ML-r²SCAN gives K2LiMg12Sb3Te9 (P-3m1) a predicted electronic band gap of 1.6 eV.

ML-r²SCAN gives Na12W3Se12SO2 (P1) (temperature: 300) a directionally averaged lattice thermal conductivity κ_l at 300 K for a monoisotopic composition (Peierls–Boltzmann equation, r2SCAN) of 0.5 W/(m K).

ML-r²SCAN+U and HSE06 gives Nb3Si9O17 (Cm) an electronic part of the relative permittivity (ε_el) of 3.7.

ML-r²SCAN predicts that Fr3CuF6 (P-1) has a shear elastic modulus of 9 GPa.

ML-HSE gives Ba2ZnCd2S5 (P-3m1) an electronic part of the relative permittivity (ε_el) of 5.2.

ML-HSE predicts that SrLaAlGeO6 (P4/nmm) has a predicted electronic band gap of 5.1 eV.

ML-r²SCAN predicts that the (110) surface of Mg3TaNbNiO9 (I4/mmm) (from the bulk band edges) has a VBM depth below vacuum of 6.1 eV.

ML-HSE predicts that Ba4Nd6Sb5As9P6 (Cmc21) (remark: 4f levels left out) has a predicted electronic band gap of 0.0 eV.

ML-r²SCAN gives amorphous Sn67Al21Ga12 oxide (remark: a learned potential made the glass) a static dielectric constant of 13.

ML-r²SCAN gives Bi in the Cu matrix (T = 900 K) a free energy change per solute atom on segregation from the bulk to grain boundaries of -1.0 eV.

ML-r²SCAN predicts that Li2TiAu5 (P-4m2) has a shear elastic modulus of 36 GPa.

ML-r²SCAN+rVV10 gives Ba3O2(105) surface (I41md) a work function of 2.4 eV.

ML-r²SCAN+rVV10 predicts that WP2Se7 (P1) (remark: without LO-TO splitting) has a highest phonon wavenumber at q = 0 (without LO–TO splitting) of 511 1/cm.

ML-r²SCAN with HSE06 band edges gives ReB2 on Si(110) (remark: this method failed a lab check) an n-type Schottky barrier height of 0.4 eV.

ML-r²SCAN+rVV10 with HSE06 band edges predicts that Yb3Si5 (10-10) on top of Ag3PO4 (110) (remark: this method failed a lab check) has an n-type Schottky barrier height of 0.3 eV.

ML-r²SCAN+U and HSE06 gives CaNiSnO4 (Imma) an ε_s of 9.

ML-HSE predicts that FrHgBiTe3 (Cmcm) has a predicted electronic band gap of 0.8 eV.

ML-r²SCAN, quasi-harmonic to first order predicts that Ir3Cu7 (C2/m) has an average linear CTE at 300 K (r2SCAN) of 11 ppm/K.

ML-HSE gives the N_{Pa} defect in PaNH2 (Pmmn) (remark: further charges may be stable) a trap level E_t − E_v (+/0) of 0.6 eV.

ML-r²SCAN gives Fe2Ir5Ru3O25 (P3) an enthalpy of formation of -0.9 eV atom⁻¹.

ML-HSE predicts that NaTa3AlAsO12 (Imm2) has an electronic part of the relative permittivity (ε_el) of 4.1.

ML-r²SCAN+rVV10 gives C12H28N6NiS2 (P-1) an electron effective mass m* of 16 m₀.

ML-HSE predicts that the K_{Ba} defect in BaF2 (Fm-3m) (remark: further charges may be stable) has a trap level E_t − E_v (0/−) of 1.3 eV.

ML-r²SCAN gives Li7CuF8 (R32) a hole effective mass of 21 m₀.